Approximate values from a learned model for possibly hypothetical materials (not simulated directly).

Os(0001) on top of monoclinic tungsten trioxide-type WO₃(−101) was studied in ML-r²SCAN+rVV10 (remark: this method failed a lab check), where its W_sep equals 0.82 J/m^2.
Cu alloyed with Bi (T = 450 K) was studied in ML-DFT (r2SCAN), where its Gibbs free energy of grain boundary segregation equals -1.05 eV.
Within ML-hybrid DFT (HSE06), Ba7Ag2At2H14 (Fmmm) is found to have a predicted energy gap of 2.93 eV.
Cs₂Co₂PtTe₆ (P2₁/c, no. 14) (temperature: 300) was studied in ML-DFT (r2SCAN), where its isotropic average of the lattice thermal conductivity tensor at 300 K without isotopic disorder (phonon Boltzmann equation, r2SCAN meta-GGA) equals 0.86 W/m-K.
Within ML-r²SCAN+rVV10 with HSE06 band edges, Pnma LaYO₃(100)/I-4 Cu₂ZnSnSe₄(001), lattice match 2 is found to have a VBM of LaYO₃ relative to Cu₂ZnSnSe₄ of -2.45 eV.
Within ML-r²SCAN and r²SCAN+rVV10, Mg3HgS4 (P-43m) is found to have a static relative permittivity of 8.3.
K₂CaHgSbAs (Pmc2₁, no. 26) was studied in ML-r²SCAN+rVV10, where its m_h* equals 0.45 m_e.
a film of R3m NiS(10-11) on Fm-3m NaH(100) was studied in ML-r²SCAN+rVV10 (remark: this method failed a lab check), where its W_sep equals 0.67 J/m^2.
Cs₂SiS₄ (C2/m, no. 12) was studied in ML-DFT (r2SCAN), where its K_0 equals 14.7 GPa.
amorphous Ge33Sb44S23 was studied in ML-r²SCAN+rVV10 (remark: a learned potential made the glass), where its formation energy per atom (E_form) equals 0.02 eV per atom.
monolayer MoS2 on W(110) was studied in ML-r²SCAN+rVV10 with HSE06 band edges (remark: this method failed a lab check), where its Φ_Bn equals 0.79 eV.
Within ML-r²SCAN with hybrid band edges, amorphous Er0.9Si0.1S1.13N0.28 on InP (remark: a learned potential made the glass; this method failed a lab check; 4f levels left out) is found to have a ΔE_c (Er₀.₉Si₀.₁S₁.₁₃N₀.₂₈ relative to InP) of 1.68 eV.
Within ML-r²SCAN with HSE06's shift, a-La–Al–O–N (38.2 at.% La, 6.2 at.% Al, 33.3 at.% O and 22.2 at.% N) (remark: a learned potential made the glass; this method failed a lab check) is found to have a predicted band gap energy by the Tauc method of 2.88 eV.
Within ML-r²SCAN+rVV10, Rb₂Zn₃SiP₄ (C222, no. 21) is found to have a predicted energy gap of 0.72 eV.
the Zr₁₃CrBi₄B₆(11-20) surface (R3m, no. 160) was studied in ML-DFT (r2SCAN), where its surface energy γ equals 1.62 J/m^2.
NiB on InGaAs2(110) was studied in ML-r²SCAN with HSE06 band edges (remark: this method failed a lab check), where its Φ_Bn equals -0.14 eV.
Within ML-hybrid DFT (HSE06), the BaCaTl₂Te₂S(112) surface (I-4m2, no. 119) (from the bulk band edges) is found to have an ionisation energy of 4.36 eV.
Within ML-r²SCAN+rVV10 with HSE06 band edges, Sr vacancy in Sr2ZnAsP (P21/m) (in the growth that favours it most) (remark: further charges may be stable) is found to have a defect formation enthalpy with the Fermi energy at midgap of 2.21 eV.
Within ML-r²SCAN+U, Li2Fe3Ni2Bi2O11 (P21/c) is found to have an E_f of -1.56 eV per atom.
Within ML-DFT (r2SCAN), the (221) surface of Ta4CoB (P4/mcc) is found to have a vacuum work function of 4.20 eV.
TaIr on top of N-terminated diamond(001) was studied in ML-DFT (r2SCAN), where its areal energy density of the interface equals 3.19 J/m^2.
C on the O site (C_{O}) in CaSc₂O₄ (Cmcm, no. 63) (under the most favorable growth conditions for the defect) was studied in ML-r²SCAN with HSE06 band edges (remark: further charges may be stable), where its defect formation enthalpy with the Fermi energy at midgap equals 3.06 eV.
Within ML-r²SCAN+rVV10, a film of P2₁/m HfS₃(001) on R-3m KErTe₂(10-14) (remark: this method failed a lab check) is found to have a W_sep of 0.29 J/m^2.
PdSn on top of ZnS(110) was studied in ML-DFT (r2SCAN), where its areal energy density of the interface equals 1.12 J/m^2.